Task: estimate the ML-G0W0 with spin-orbit coupling result for Sc3AsO6 (#143).
Answer: predicted E_g 4.8 eV

Q: What does ML-HSE06 hybrid DFT give for SmInSc (#164) (remark: 4f levels left out)?
A: The predicted E_g is 0.0 eV.

Q: What does ML-HSE06 hybrid DFT give for ZnIn10GeTe12Se6 (#1)?
A: The predicted E_g is 1.3 eV.

Q: What does ML-HSE06 hybrid DFT give for Mg8NiIr7F48 (#148)?
A: The predicted E_g is 0.7 eV.

Q: What does ML-HSE06 hybrid DFT give for TcBr2Cl6 (#15)?
A: The predicted E_g is 2.0 eV.

Task: estimate the ML-HSE06 hybrid DFT result for PaCl4Br (#87).
Answer: predicted E_g 3.5 eV

Task: estimate the ML-HSE06 hybrid DFT result for PH4F (P-43m).
Answer: predicted E_g 7.0 eV

Task: estimate the ML-HSE06 hybrid DFT result for Se10H32CuTa2O14As4 (#2).
Answer: predicted E_g 2.2 eV

Task: estimate the ML-HSE06 hybrid DFT result for Ba2SrMn3Al3As7 (#38).
Answer: predicted E_g 1.1 eV

Q: What does ML-HSE06 hybrid DFT give for AuCuTiSe3 (P21/m)?
A: The predicted E_g is 0.5 eV.

Task: estimate the ML-HSE06 hybrid DFT result for K2BeGeBiS6 (#5).
Answer: predicted E_g 2.0 eV

Q: What does ML-HSE06 hybrid DFT give for KInAl2Te4 (C2)?
A: The predicted E_g is 2.0 eV.

Task: estimate the ML-HSE06 hybrid DFT result for Cu2Hg2O5 (P4/mmm).
Answer: predicted E_g 0.0 eV

Task: estimate the ML-GW (G0W0@HSE06) result for KLiMgS2 (#119).
Answer: predicted E_g 5.7 eV

Task: estimate the ML-HSE06 hybrid DFT result for AsCN2 (#31).
Answer: predicted E_g 1.1 eV

Q: What does ML-HSE06 hybrid DFT give for CsRbInGe4As7 (Cmm2)?
A: The predicted E_g is 0.8 eV.

Task: estimate the ML-HSE06 hybrid DFT result for Rb3Zn2MgF9 (#164).
Answer: predicted E_g 7.3 eV

Q: What does ML-HSE06 hybrid DFT give for Ca3Al2Si3O12 (Ia-3d)?
A: The predicted E_g is 7.1 eV.

Q: What does an ML model of an optimally tuned hybrid with spin-orbit coupling give for Ba7CdAl16O32 (#2)?
A: The predicted E_g is 6.8 eV.

Task: estimate the ML-DD-r2SCANH with spin-orbit coupling result for Na2Li2LaBiO5 (#160).
Answer: predicted E_g 4.2 eV

Task: estimate the ML-DD-RSH-CAM with spin-orbit coupling result for C16O15S (#8).
Answer: predicted E_g 5.7 eV

Q: What does ML-HSE06 hybrid DFT give for SbO(AsO4) (#62)?
A: The predicted E_g is 3.7 eV.

Task: estimate the ML-HSE06 hybrid DFT result for C12H18O5 (#2).
Answer: predicted E_g 5.2 eV

Q: What does ML-HSE06 hybrid DFT give for Na2ZrV2Se6 (P-1)?
A: The predicted E_g is 1.2 eV.